# Surrogate-model predictions for real and hypothetical materials (not first-principles results)

Crystal, Space group, Functional, Result
SrMgPdGa2, "Imm2, #44", ML-DFT-r2SCAN, unscreened Drude plasma energy 5.17 eV
YP2, "P2_1/c, #14", ML-GW (G0W0 from r2SCAN), predicted smallest valence-to-conduction band separation at the same k-point 1.32 eV
Cu4AuZn, "P4/mmm, #123", ML-DFT-r2SCAN, absorption cross section per unit volume of a small sphere in water from 400 to 700 nm 28.0 μm²/μm³
TiNiZnPt, Pmmm, ML-DFT-r2SCAN, 450 nm reflectance 54.6 %
Cs2KEu3Cu3S9, "P-4m2, #115", ML-r2SCAN+U, total magnetic moment per atom 0.866 μB/atom
Cr2Nb11O8, I4/mmm, ML-DFT-r2SCAN, maximum local magnetic moment 2.14 μB
AlFe6Ge6, P6/mmm, ML-DFT-r2SCAN, B 132 GPa
Ca4Ni2Ti5, "P2/m, #10", ML-DFT-r2SCAN, unscreened Drude plasma energy 2.10 eV
ordered Sr2Cd0.25Hg0.75O4, "I4_1/amd, #141", ML-r2SCAN+U, crystal density 6.34 g/cc
SrCaAlGe4As3, "P3m1, #156", ML-DFT-r2SCAN, absorption cross section per unit volume of a small sphere in water from 700 to 1350 nm 1.20 μm²/μm³
La4CuGaAs2F2, P-6m2, ML-DFT-r2SCAN, cohesive energy per atom 5.08 eV/atom
BaRhGa, "C2/m, #12", ML-DFT-r2SCAN, Fermi-level density of states 0.572 per eV per atom